# A fitted model's guesses for real and hypothetical materials (not first-principles results)

Zr0.6K0.24W0.16O1.8 glass by ML-r²SCAN with HSE06's shift (remark: a learned potential made the glass; this method failed a lab check) => predicted Tauc band gap 4.46 eV
non-crystalline Co0.54Zr0.08B0.18P0.2 by ML-r²SCAN (remark: a learned potential made the glass; the modulus is about 15% above a fully relaxed glass's) => Young's modulus E 183 GPa
Ni0.59N0.21H0.2 glass (2.598 g/cc) by ML-r²SCAN+rVV10 (remark: a learned potential made the glass) => Young's modulus E 185 GPa
Am1 La3 O12 Y3 in P63/m by ML-r²SCAN and HSE06 => static dielectric constant 19.6
SnReCl6 in R-3 by ML-r²SCAN+rVV10 => incompressibility 20.3 GPa
film of Rh (111) on LiNbO3 (11−20) by ML-r²SCAN+rVV10 (remark: this method failed a lab check) => interfacial cleavage energy 1.38 J m-2
Ge1 S3 Sn1 in C2/m, Sn_Ge center by ML-r²SCAN+rVV10 with HSE06 band edges (remark: further charges may be stable) => (+/0) charge transition level above the VBM 0.08 eV
ZnCl2 (100) on top of Si (111), coincidence cell 3 by ML-r²SCAN+rVV10 with HSE06 band edges => valence band offset ΔEv (positive if lower in the substrate) -3.27 eV
Ac2 B5 Na1 in R-3m by ML-r²SCAN => shear modulus 30.4 GPa
Cs4 S1 Te1 in Cm by ML-r²SCAN+rVV10 => E_form -1.21 eV atom⁻¹
K1 Na1 O4 Y2 in R3 by ML-r²SCAN => conduction-band effective mass 0.61 m_0
Cr5Co2SnPS11 in I-4 by ML-r²SCAN => incompressibility 74 GPa